Machine-learning estimates, not calculations

## wurtzite BeO, antimony at the beryllium position adjacent to indium at the beryllium position (Sb_Be–In_Be)
ML-predicted HSE06 results
binding energy (positive if they attract) (In_Be(+1) + Sb_Be(-1) → In_Be–Sb_Be(0)): 1.24 eV

## diamond-cubic Ge in #227, tellurium on a lattice site adjacent to beryllium on a lattice site (Te_Ge–Be_Ge)
surrogate HSE06 results
binding energy (positive if they attract) (Fermi level at the conduction band's bottom): 1.35 eV

## A-La2O3, tantalum at the lanthanum position adjacent to boron at the lanthanum position (Ta_La–B_La)
surrogate HSE06 results
remark: shallow levels aren't counted
transition level above valence band (+3/+2): 0.53 eV

## tetragonal SrTiO3, nickel interstitial adjacent to a cobalt interstitial (Ni_i–Co_i)
ML-HSE06 results
binding energy (positive if they attract) (Fermi level at the host's own trapped hole's level): -0.09 eV

## alpha-Al2O3, sodium interstitial adjacent to a hydrogen interstitial (Na_i–H_i)
estimated HSE06 results
binding energy (positive if they attract) (H_i(-1) + Na_i(+1) → H_i–Na_i(0)): 0.96 eV

## rock-salt MgO, niobium at the magnesium position adjacent to fluorine at the oxygen position (Nb_Mg–F_O)
ML-estimated HSE06 results
remark: shallow levels aren't counted
transition level below conduction band (+1/0): 0.41 eV

## HfZrO4 in Pc, In on Zr's site next to interstitial Co, an ordered alloy
ML-HSE06 results
binding energy (positive if they attract) (In_Zr(-1) + Co_i(-1) → In_Zr–Co_i(-2)): 0.19 eV

## orthorhombic Ni1 Si1 in #62, diffusion of silicon-site molybdenum via silicon vacancies, orthorhombic
ML-r²SCAN results
migration barrier: 1.79 eV

## bixbyite Y2O3, manganese interstitial adjacent to nitrogen at the oxygen position (Mn_i–N_O)
estimated HSE06 results
remark: shallow levels aren't counted
transition level below conduction band (+6/+4): 5.1 eV

## c-BN, zirconium at the boron position adjacent to aluminum at the boron position (Zr_B–Al_B)
estimated HSE06 results
binding energy (positive if they attract) (Al_B(0) + Zr_B(0) → Al_B–Zr_B(0)): 0.2 eV

## monoclinic HfO2, manganese interstitial adjacent to silicon at the hafnium position (Mn_i–Si_Hf)
ML-predicted HSE06 results
binding energy (positive if they attract) (Fermi level at the conduction band's bottom): 0.53 eV

## wurtzite AlN in P63mc, P on N's site next to S on N's site
estimated HSE06 results
binding energy (positive if they attract) (between neutral defects): 0.03 eV

## alpha-quartz GeO2, hydrogen interstitial adjacent to potassium at the germanium position (H_i–K_Ge)
ML-predicted HSE06 results
remark: shallow levels aren't counted
transition level above valence band (-1/-2): 2.53 eV

## B4 ZnO, tin at the zinc position adjacent to carbon at the zinc position (Sn_Zn–C_Zn)
surrogate HSE06 results
binding energy (positive if they attract) (C_Zn(0) + Sn_Zn(+1) → C_Zn–Sn_Zn(+1)): 1.04 eV

## rutile (TiO2), chlorine interstitial adjacent to carbon at the titanium position (Cl_i–C_Ti)
ML-predicted HSE06 results
binding energy (positive if they attract) (between neutral defects): 0.99 eV

## hexagonal S2 W1 in #194, Ca_i diffusion, bulk 2H, q = +2
ML-predicted r²SCAN results
migration barrier: 1.46 eV

## 4H-SiC in #186, copper interstitial adjacent to nitrogen at the silicon position (Cu_i–N_Si)
surrogate HSE06 results
binding energy (positive if they attract) (N_Si(-1) + Cu_i(0) → N_Si–Cu_i(-1)): 2.11 eV

## molybdenite (MoS2) in #194, oxygen interstitial adjacent to tin at the molybdenum position (O_i–Sn_Mo)
ML-predicted HSE06 results
binding energy (positive if they attract) (between neutral defects): 0.05 eV

## β-Si3N4, potassium interstitial adjacent to antisite silicon on the nitrogen sublattice (K_i–Si_N)
estimated HSE06 results
remark: shallow levels aren't counted
transition level above valence band (+2/0): 2.49 eV

## low quartz (SiO2), native silicon interstitial adjacent to yttrium at the silicon position (Si_i–Y_Si)
ML-predicted HSE06 results
remark: shallow levels aren't counted
transition level above valence band (+2/+1): 0.58 eV

## diamond cubic Si, chromium interstitial adjacent to a cobalt interstitial (Cr_i–Co_i)
surrogate HSE06 results
remark: shallow levels aren't counted
transition level above valence band (+2/+1): 0.43 eV

## cubic Sc2O3 in Ia-3, Cu on Sc's site next to Sb on Sc's site
surrogate HSE06 results
remark: shallow levels aren't counted
transition level above valence band (+2/+1): 1.13 eV

## zinc-blende GaSb in F-43m, Hf on Ga's site next to Zr on Ga's site
ML-predicted HSE06 results
binding energy (positive if they attract) (Hf_Ga(+1) + Zr_Ga(+1) → Hf_Ga–Zr_Ga(+2)): -0.18 eV

## cubic ZnTe, copper interstitial adjacent to antisite zinc on the tellurium sublattice (Cu_i–Zn_Te)
ML-predicted HSE06 results
remark: shallow levels aren't counted
transition level below conduction band (+3/+2): 1.69 eV

## 2H-WSe2, tantalum at the tungsten position adjacent to niobium at the tungsten position (Ta_W–Nb_W)
estimated HSE06 results
binding energy (positive if they attract) (Nb_W(-1) + Ta_W(-1) + h⁺ → Nb_W–Ta_W(-1)): -0.2 eV

## monoclinic ZrO2 in #14, calcium at the zirconium position adjacent to barium at the zirconium position (Ca_Zr–Ba_Zr)
ML-estimated HSE06 results
binding energy (positive if they attract) (Fermi level at the conduction band's bottom): -0.45 eV

## ZB InP, tellurium at the phosphorus position adjacent to hafnium at the indium position (Te_P–Hf_In)
ML-predicted HSE06 results
binding energy (positive if they attract) (Hf_In(+1) + Te_P(+1) → Hf_In–Te_P(+2)): -0.4 eV

## cubic As1 Ga1 in #216, diffusion of arsenic-site carbon via arsenic vacancies, zinc-blende, q = +2
ML-estimated r²SCAN results
migration barrier: 2.18 eV

## cubic Se1 Zn1 in #216, Br_i diffusion, zinc-blende, q = -1
surrogate r²SCAN results
migration barrier: 0.84 eV

## sphalerite-type CdTe, titanium at the cadmium position adjacent to strontium at the cadmium position (Ti_Cd–Sr_Cd)
surrogate HSE06 results
binding energy (positive if they attract) (between neutral defects): 0.11 eV

## monoclinic Ga2O3, tantalum at the gallium position adjacent to phosphorus at the oxygen position (Ta_Ga–P_O)
ML-estimated HSE06 results
remark: shallow levels aren't counted
transition level above valence band (+3/+1): 1.74 eV

## wurtzite GaN, iron interstitial adjacent to tin at the gallium position (Fe_i–Sn_Ga)
ML-estimated HSE06 results
binding energy (positive if they attract) (Sn_Ga(+1) + Fe_i(+1) → Sn_Ga–Fe_i(+2)): -0.59 eV